Task: estimate the ML-r²SCAN result for Ti5Nb3Pd2Pb4C4 [Pmc21].
Answer: elastic modulus c44 37.6 GPa

Q: What does ML-r2SCAN+U give for CrSnO4 [Cmcm]?
A: The conduction-band density-of-states effective mass is 3.9 m_0.

Q: What does ML-r²SCAN give for Ca4Hf3V2Cu5O15 [Pm]?
A: The Im ε_inter at ħω = 0.5 eV is 1.91.

Q: What does ML-r2SCAN+rVV10 give for Tb3Bi2Te [C2/m]?
A: The B/G ratio is 1.68.